Neural-network predictions (not simulated directly):

[ML-DFT (r2SCAN)] SrPdIn [C2/m]: plasmonic quality −ε1/ε2 at 633 nm = 0.8
[ML-r2SCAN+rVV10] H2HfBr6 [C2/c]: hole density of states mass = 4 m_e
[ML-r2SCAN+rVV10] BeHg2ZnSe4 (beryllium mercury zinc selenide) [I-4]: gap slope with pressure = 44 meV/GPa
[ML-r2SCAN with HSE06 band edges] YRh2 on top of AlP(001) (remark: this method failed a lab check): hole barrier = 1.8 eV
[ML-r2SCAN+rVV10] Ba2ScGeS5 [Cmc2_1]: elastic constant (C33) = 67 GPa
[ML-DFT (r2SCAN)] Sr-La-Zn compound Sr2La3Zn [Fmmm]: volume = 39 Å³ per atom
[ML-DFT (r2SCAN)] Y2Ni3SiGe4 [P-4m2]: rms Fermi velocity = 5.7 ×10⁵ m/s
[ML-DFT (r2SCAN)] Co-Ga-Au compound Co2Ga3Au [Cmmm]: mean interband ε2 from 800 to 2500 nm = 23